Values estimated by a neural network for possibly hypothetical materials (not first-principles results)

| Compound | Space group | System | Theory | Remark | Result |
|---|---|---|---|---|---|
| cubic Mg<sub>2</sub>HfO<sub>4</sub> | Fd-3m | - | ML-r2SCAN | without LO-TO splitting | highest phonon wavenumber at q = 0 (without LO–TO splitting) 759 cm-1 |
| Sr0.5Ca0.5HfO3/K0.5Ag0.5Nb0.5Sb0.5O3 on Ba0.5Ca0.5Hf0.75Ge0.25O3(001) | - | - | an ML model of a dielectric-dependent hybrid+SOC | this method failed a lab check | conduction-band edge of the second layer above that of the first layer -2.04 eV |
| triclinic MnSnF<sub>4</sub> | P-1 | (1 1 0) surface, from the bulk band edges | ML-r2SCAN+U | - | ionization potential 6.05 eV |
| a-Se<sub>0.7</sub>Ag<sub>0.16</sub>S<sub>0.1</sub>Ge<sub>0.04</sub> | - | - | ML-r2SCAN+rVV10 | a learned potential made the glass | density ρ 4.98 g/cc |
| tetragonal Mn<sub>9</sub>Be | I4<sub>1</sub>/a | (1 1 0) surface | ML-r2SCAN | - | work function φ 4.00 eV |
| trigonal Ba<sub>2</sub>SnO<sub>3</sub> | P-3m1 | - | ML-r2SCAN | - | formation energy from the elements -2.36 eV per atom |
| Am7Nb6O21 | R-3 | - | ML-r2SCAN+rVV10 | - | estimated band gap 0.00 eV |
| orthorhombic AlGaB<sub>3</sub>C<sub>2</sub> | P2<sub>1</sub>2<sub>1</sub>2 | (0 0 1) surface | ML-r2SCAN | - | specific surface energy 1.34 J/m^2 |
| amorphous Al75Hf13Ti12 oxide | - | - | ML-r2SCAN+rVV10 | a learned potential made the glass | formation energy per atom (E<sub>form</sub>) -3.31 eV per atom |
| cubic SrTl(100) on top of cubic Sc<sub>2</sub>O<sub>3</sub>(110) | - | - | ML-r2SCAN+rVV10 | this method failed a lab check | W<sub>sep</sub> 1.01 J/m^2 |
| Cu<sub>3</sub>Au(111) bonded to BeO(10−10) | - | - | ML-r2SCAN+rVV10 with HSE06 band edges | - | n-type SBH 5.48 eV |
| R-3m BaNiF6(10-10) on P63/mmc MoTe2(0001), fit 2 | - | - | ML-r2SCAN+rVV10 | this method failed a lab check | W<sub>sep</sub> 0.42 J/m^2 |